A fitted model's guesses for real and hypothetical materials (not simulated directly)

Q: What does ML-r2SCAN give for Sc3Co4Fe in R-3m?
A: The bulk modulus −V(∂P/∂V) is 127 GPa.

Q: What does ML-r²SCAN+U give for Ba2NiAsO6 in Fm-3m?
A: The bulk modulus −V(∂P/∂V) is 136 GPa.

Task: estimate the ML-r2SCAN result for YTi6Ag2HC11 in P4mm.
Answer: bulk modulus −V(∂P/∂V) 176 GPa

Q: What does ML-r²SCAN+rVV10 give for Au2GeTe2S in Cmc21?
A: The bulk modulus −V(∂P/∂V) is 38 GPa.

Task: estimate the ML-r²SCAN+U result for CuAg3F6 in P3221.
Answer: bulk modulus −V(∂P/∂V) 66 GPa

Task: estimate the ML-r²SCAN+rVV10 result for MnCsTe2 in P63/m.
Answer: bulk modulus −V(∂P/∂V) 20 GPa

Q: What does ML-r²SCAN+rVV10 give for Sn3BaSb2 in Pma2?
A: The bulk modulus −V(∂P/∂V) is 35 GPa.

Q: What does ML-r2SCAN give for Sr2Y2Se5 in P4/mmm?
A: The bulk modulus −V(∂P/∂V) is 51 GPa.

Task: estimate the ML-r2SCAN result for W2Ta2Hf5C9 in P-3m1.
Answer: bulk modulus −V(∂P/∂V) 291 GPa

Task: estimate the ML-r2SCAN result for RhZrMg in Cmcm.
Answer: bulk modulus −V(∂P/∂V) 100 GPa

Task: estimate the ML-r²SCAN+U result for SnCr2O5 in C2/c.
Answer: bulk modulus −V(∂P/∂V) 207 GPa

Q: What does ML-r²SCAN+rVV10 give for ZnK2Br4 in Pnma?
A: The bulk modulus −V(∂P/∂V) is 16 GPa.